These calculated values have been blurred a little, so none is exact.

When P incorporated on the Si sublattice in Si₂N₂O (Cmc2₁) is treated with approximate HSE06, the metastable charge-state transition level (0/-1) under the CBM is about 2.1 eV.
Turning to diffusion of O-site C via O vacancies in bixbyite Y₂O₃ (q = -2) (remark: At the highest saddle the closed shell isn't the lowest electronic state), the approximate r2SCAN highest solute-jump saddle-point energy Esp amounts to 3.2 eV.
For a system consisting of a PdCoO₂/Si (111) Schottky contact (remark: this method failed its lab check), the approximate r2SCAN with HSE06 band edges φBp is about 0.78 eV.
The approximate HSE06 prediction for the E_seg (from bulk Ge) of Bi_Ge or Bi_Si at the Si₀.₅Ge₀.₅/Ge(001) heterointerface (areal density 1.55 × 10¹⁴ cm⁻²) (remark: the alloy is an ordered stand-in) is -0.09 eV.
For the charge-state transition level (+1/0) referenced to the VBM of Li incorporated on the Mg sublattice complexed with Sc incorporated on the Mg sublattice in MgO, approximate PBE0 yields about -0.12 eV.
The short answer is that the approximate r2SCAN with HSE06 band edges φBn for a Ga/GaP (100) Schottky contact (remark: this method failed a lab check: a barrier's change between two contacts on one III–V crystal; this method failed a lab check: a barrier's change between two nitrides or other such compounds on Si or Ge) is about 1.65 eV.
With the approximate HSE06 functional, the charge-state transition level (-2/-3) under the CBM for Ta incorporated on the Hf sublattice complexed with a vacant O site in ordered Hf₀.₅Zr₀.₅O₂ (Pc, compositionally ordered alloy) works out to about 0.8 eV.
